# Output of a DFT surrogate (not calculations)

La6As3GeSe2 in C2/m by ML-r2SCAN meta-GGA -> elastic stiffness C12 27 GPa
AlPtY4Zn2 in R-3m, no. 166 by ML-r2SCAN meta-GGA -> elastic stiffness C12 55 GPa
Ni5RhZn6 in Cmmm, no. 65 by ML-r2SCAN meta-GGA -> elastic stiffness C12 79 GPa
BaSrF4 in P-62m by ML-r²SCAN+rVV10 -> elastic stiffness C12 52 GPa
Ga2Te3 in Cc, no. 9 by ML-r²SCAN+rVV10 -> elastic stiffness C12 20 GPa
V4C2PS in P-6m2 by ML-r2SCAN meta-GGA -> elastic stiffness C12 123 GPa
BeCd3Ru6S10Se6 in P-1, no. 2 by ML-r²SCAN+rVV10 -> elastic stiffness C12 63 GPa
AgGa16Pd3V8Y4 in C2/m, no. 12 by ML-r2SCAN meta-GGA -> elastic stiffness C12 69 GPa
Sr3Zn9NiPt3O5 in R3 by ML-r2SCAN meta-GGA -> elastic stiffness C12 81 GPa
C7S8Ti2V2 in P3, no. 143 by ML-r2SCAN meta-GGA -> elastic stiffness C12 43 GPa
PS5Y5 in C2/m, no. 12 by ML-r2SCAN meta-GGA -> elastic stiffness C12 25 GPa
Bi2Cu9GeSbY4 in P4/mmm, no. 123 by ML-r2SCAN meta-GGA -> elastic stiffness C12 62 GPa
CrMnO8ScSr3 in Amm2, no. 38 by ML-r²SCAN+U and HSE06 -> elastic stiffness C12 89 GPa
LaScSe2 in R-3m by ML-r²SCAN+rVV10 -> elastic stiffness C12 45 GPa
ReRh3Ti4 in P4/mmm, no. 123 by ML-r2SCAN meta-GGA -> elastic stiffness C12 181 GPa
Ge2P2PdPt3 in P2_1/m, no. 11 by ML-r2SCAN meta-GGA -> elastic stiffness C12 131 GPa
CrO3 in Pbcm by ML-r2SCAN meta-GGA -> elastic stiffness C12 12 GPa
Bi2MgS4 in P-3, no. 147 by ML-r2SCAN meta-GGA -> elastic stiffness C12 26 GPa
AlLa2Mo2O11Rb in Fd-3m, no. 227 by ML-r²SCAN+rVV10 -> elastic stiffness C12 101 GPa
O6Si2Zr in P2_1/c, no. 14 by ML-r²SCAN+U -> elastic stiffness C12 33 GPa
CaZn2Ga2 in I4/mmm by ML-r2SCAN meta-GGA -> elastic stiffness C12 23 GPa
Gd3CoB7 in Cmcm by ML-r2SCAN meta-GGA -> elastic stiffness C12 73 GPa
InP2Pd8 in C2/m, no. 12 by ML-r2SCAN meta-GGA -> elastic stiffness C12 139 GPa
O4TaTm in P-1, no. 2 by ML-r2SCAN meta-GGA -> elastic stiffness C12 115 GPa